At the ML-r2SCAN+rVV10 with HSE06 band edges level, Na(i) in orthorhombic CaBe3Zn12S16 (space group Ama2) (at the defect's most favorable μ limit) (remark: further charges may be stable) shows a formation energy with Fermi level in mid gap of 0.94 eV. According to ML-r2SCAN+rVV10, the (010) surface of MgSr3Te4 (space group Pc) (from the bulk band edges) has an ionization potential of 4.86 eV. According to ML-r2SCAN with HSE06 band edges, H(i) in tetragonal CuBO2 (space group I-42d) (remark: further charges may be stable) has a transition level above valence band (0/-1) of 2.17 eV. At the ML-HSE level, the (10-1) surface plane of monoclinic Ca2Nb2S7 (space group P2_1) (from the bulk band edges) shows an ionization potential of 6.32 eV. At the ML-r2SCANh level, tetragonal LaAuOSe (space group P4bm) shows a static permittivity of 20.5. According to ML-r²SCAN, monoclinic MgCu4O5 (space group C2/m) has a shear modulus of 54 GPa. At the ML-r²SCAN level, the (10-14) surface plane of rhombohedral AuRhS2 (space group R-3m) (from the bulk band edges) shows an ionization potential of 5.71 eV. According to ML-HSE, monoclinic Ba2Mn2P2N (space group C2/m) has a predicted band gap of 0.09 eV. According to ML-r2SCAN+rVV10, rhombohedral RbYS2(10-14) deposited on hexagonal Zr5Si3(10-10) (remark: this method failed a lab check) has a work of separation of 1.51 J/m². At the ML-r2SCAN+rVV10 level, monoclinic SbTe (space group Pm) shows a predicted band gap of 0.00 eV. According to ML-r2SCAN+rVV10 with HSE06 band edges, the AlB2-type YSi2(10-10)/tetragonal CdZnTe2(100) [zincblende (110)] interface (remark: this method failed a lab check) has an electron barrier of 0.83 eV. At the ML-r2SCAN+rVV10 level, the (11-20) surface of YBiS3 (space group R3m) shows a surface energy of 0.83 J/m².